ML estimates for real and hypothetical materials (not first-principles results).

Formula; Symmetry; Case; Theory; Remark; Result
B2NdBiO6; P21/c, #14; -; ML-r2SCAN meta-GGA; -; clamped-ion dielectric permittivity ε(∞) 4.1
CdSb2O6; P3c1, #158; -; ML-r²SCAN+rVV10; -; B_0 150 GPa
CaVF7; P21/m, #11; -; ML-r2SCAN meta-GGA; -; static relative permittivity 11
La0.5Y0.5Ga0.5Lu0.5O3/LaAl0.5Sc0.5O3 on BaHf0.75Ti0.25O3(001); -; -; an ML model of a dielectric-dependent hybrid with spin–orbit coupling; this method failed a lab check; valence-band offset (La0.5Y0.5Ga0.5Lu0.5O3 minus LaAl0.5Sc0.5O3) 0.1 eV
Sc3Al7; Im-3m; Al and Sc on each other's sites, charge: 0; ML-r2SCAN meta-GGA; -; close anti-site pair energy 1.7 eV
C8H5F6NO4S2; Fdd2, #43; at a temperature of 300 K; ML-r2SCAN meta-GGA; -; isotope-pure lattice thermal conductivity (LTC) 0.9 W/m-K
glassy Ta0.49Si0.44La0.07O2.21; -; -; ML-HSE06 hybrid DFT; a learned potential made the glass; predicted E_g including tail states 5.0 eV
Rb2Rh2O7; Fd-3m, #227; (111) slab; an ML model of the study of adsorption in HSE06 (starting from r²SCAN's structures); -; HSE06 adsorption energy of H -2.3 eV
glassy Hf0.58Si0.3Y0.12O1.94; -; -; ML-r²SCAN with HSE06's shift; "a learned potential made the glass; this method failed a lab check"; predicted optical band gap E_g from the Tauc plot 5.8 eV
Pnma YF3(111)/R-3 BaSnF6(10-10) junction; -; -; ML-r²SCAN+rVV10; this method failed a lab check; interfacial work of separation 0.9 J/m2
CaAu11Sn; C2/m, #12; (111) slab; ML-RPBE; -; H adsorption energy (RPBE) 0.0 eV
SnTi; P4/nmm, #129; -; ML-r2SCAN meta-GGA; -; plasma energy 3.4 eV
Cd impurity in Cu at T = 500 K; -; -; ML-r2SCAN meta-GGA; -; free energy change per solute atom on segregation from the bulk to grain boundaries -0.5 eV
P-31c Ti6O(0001)/P-6m2 WN(10-10) junction; -; -; ML-r²SCAN+rVV10; this method failed a lab check; interfacial work of separation 5.1 J/m2
amorphous Si75Co25 oxynitride with 17% N; -; -; ML-r²SCAN+rVV10; a learned potential made the glass; formation energy -2.4 eV atom⁻¹
Ba2Ag2In; C2/m, #12; -; ML-r2SCAN meta-GGA; -; shear modulus G 9 GPa
Al3Sc(111) coating on LiGaO2(010); -; -; ML-r²SCAN+rVV10; this method failed a lab check; interfacial work of separation 1.7 J/m2
glassy Hf0.82Ti0.1W0.08O2.08; -; -; ML-r²SCAN+rVV10; a learned potential made the glass; tensile modulus 131 GPa
V2Co4AlSi; R-3m, #166; (0001) slab; an ML model of the study of adsorption in HSE06 (starting from r²SCAN's structures); -; HSE06 adsorption energy of H -0.7 eV
Ba6PSe2I3; C2/m, #12; -; ML-r²SCAN+rVV10; -; predicted bandgap 0.0 eV
C10H12BrNO3; P21, #4; v_{N}; ML-DD-RSH-CAM; further charges may be stable; ε(0/-) − E_v 4.6 eV
Mo2(PO4)I; P21/c, #14; -; ML-HSE06 hybrid DFT; -; predicted bandgap 2.8 eV
FePbGe; Cmcm, #63; -; ML-r2SCAN meta-GGA; -; predicted bandgap 0.0 eV
AuPS4; P-1, #2; N_{S}; ML-DD-RSH-CAM; further charges may be stable; ε(0/-) − E_v 1.4 eV